Surrogate-model predictions

Task: estimate the surrogate r²SCAN+rVV10 result for a film of VIr$_3$(100) on ThN(100).
Answer: work of separation per unit area 3.76 J/m2

Task: estimate the surrogate r²SCAN+rVV10 result for the Ni(111)/YTaO$_4$($\bar{1}$11) interface (remark: this method failed a lab check: a work of adhesion's change between two substrates).
Answer: interface separation energy 1.29 J/m2

Q: What does surrogate r²SCAN+rVV10 give for a film of Ta(110) on Cs$_2$SnCl$_6$(100) (remark: this method failed a lab check: work of separation)?
A: The work of separation per unit area is 0.52 J/m2.

Task: estimate the surrogate r²SCAN+rVV10 result for a film of ThS$_2$(100) on TlBr(110).
Answer: work of separation per unit area 0.5 J/m2

Task: estimate the surrogate r²SCAN+rVV10 result for a film of RhTe(10$\bar{1}$1) on LaH$_2$(111).
Answer: work of separation per unit area 1.73 J/m2

Q: What does surrogate r²SCAN+rVV10 give for Cmcm ZrSi(001) on P3121 GeO2(10-10) (remark: this method failed a lab check: work of separation)?
A: The work of separation per unit area is 2.89 J/m2.

Q: What does surrogate r²SCAN+rVV10 give for a film of Cr$_5$B$_3$(001) on BiO$_2$(100) (remark: this method failed a lab check: work of separation)?
A: The work of separation per unit area is 5.29 J/m2.

Task: estimate the surrogate r²SCAN+rVV10 result for a film of Ag(100) on SrGa$_4$(101).
Answer: work of separation per unit area 1.73 J/m2

Task: estimate the surrogate r²SCAN+rVV10 result for a film of Ti$_5$Se$_4$(110) on Lu$_2$Ti$_2$O$_7$(110) (remark: this method failed a lab check: work of separation).
Answer: work of separation per unit area 1.01 J/m2

Q: What does surrogate r²SCAN+rVV10 give for R3m MoS2(0001) on Pnma ThS2(001)?
A: The work of separation per unit area is 0.4 J/m2.

Q: What does surrogate r²SCAN+rVV10 give for a film of V$_2$C(110) on InP(110) (remark: this method failed a lab check: work of separation)?
A: The work of separation per unit area is 3.7 J/m2.

Task: estimate the surrogate r²SCAN+rVV10 result for I4/mmm Rb2HgO2(001) on P213 RuSi(100).
Answer: work of separation per unit area 0.37 J/m2